Surrogate-model predictions

NiB(010) with a Co2Al9(001) overlayer; surrogate r²SCAN+rVV10; work of separation 3.2 J/m²
TaVO5(010) with a CuRhO2(10-14) overlayer; surrogate r²SCAN+rVV10; work of separation 1.3 J/m²
Sr2Sn(100) with a Bi2Ru2O7(100) overlayer; surrogate r²SCAN+rVV10 (remark: this method failed a lab check: work of separation); work of separation 2.8 J/m²
Sr3SiO(010) with a CsCuO(100) overlayer; surrogate r²SCAN+rVV10; work of separation 0.8 J/m²
GaP(100) with a BaTe3(001) overlayer; surrogate r²SCAN+rVV10; work of separation 1.6 J/m²
Tl(0001) with an AuSn(10-10) overlayer; surrogate r²SCAN+rVV10; work of separation 1 J/m²
Ce(001) on NaCl(001) (rock salt structure); surrogate r²SCAN+rVV10 (remark: this method failed a lab check: a work of adhesion's change between two substrates); work of separation 0.4 J/m²
Mo3Ga(110) with a MnPd(110) overlayer; surrogate r²SCAN+rVV10; work of separation 4 J/m²
FeNi(101) with a LaPd3(100) overlayer; surrogate r²SCAN+rVV10; work of separation 3.3 J/m²
P42/ncm AuBr(001) on I4mm Pb2ZrTiO6(110) [perovskite (100)]; surrogate r²SCAN+rVV10; work of separation 0.4 J/m²
CrB4(101) with a VIr3(100) overlayer; surrogate r²SCAN+rVV10; work of separation 5.5 J/m²
Ce(111)–TiSi2(010) (C54 type) interface; surrogate r²SCAN+rVV10 (remark: this method has passed no lab check, and failed one on pairs that react); work of separation 2.9 J/m²